Machine-learning estimates, not calculations

At the estimated r²SCAN+rVV10 level, P63/mmc BN(0001) on Fm-3m K2PtCl6(111) shows a work of separation per unit area of 0.3 J m-2. At the estimated r²SCAN+rVV10 level, the Pd (001)/HfN (110) (rock salt structure) interface (remark: this method has passed no lab check, and failed one on pairs that react) shows an interface separation energy of 4.7 J m-2. At the estimated r²SCAN+rVV10 level, cubic TiRu (111)/C49 ZrSi$_2$ (001) shows a work of separation per unit area of 4.1 J m-2. According to estimated r²SCAN+rVV10, L12 TmIn$_3$ (100)/bct In (101) has a work of separation per unit area of 1.5 J m-2. According to estimated r²SCAN+rVV10, hexagonal HfB$_2$ (10$\bar{1}$1)/cubic LaZn (111) has a work of separation per unit area of 2.9 J m-2. According to estimated r²SCAN+rVV10, Fm-3m LaTe(100) on Cmce P(010) (remark: this method failed a lab check: work of separation) has a work of separation per unit area of 1.1 J m-2. According to estimated r²SCAN+rVV10, Pa-3 PdAs2(110) on P63/mmc Cr2AlC(10-10) has a work of separation per unit area of 1.7 J m-2. At the estimated r²SCAN+rVV10 level, hexagonal AuSn (0001)/orthorhombic KAs (010) (remark: this method failed a lab check: work of separation) shows a work of separation per unit area of 0.8 J m-2. At the estimated r²SCAN+rVV10 level, orthorhombic PdGe (011)/orthorhombic BaAg$_2$ (011) shows a work of separation per unit area of 1.7 J m-2. At the estimated r²SCAN+rVV10 level, tetragonal Ca$_4$As$_2$O (001)/cubic InAs (110) shows a work of separation per unit area of 0.5 J m-2. According to estimated r²SCAN+rVV10, body-centered cubic Li (111)/hexagonal Sr (10$\bar{1}$0) has a work of separation per unit area of 0.9 J m-2. At the estimated r²SCAN+rVV10 level, cubic YMg (100)/fcc Cu (111) shows a work of separation per unit area of 2.7 J m-2.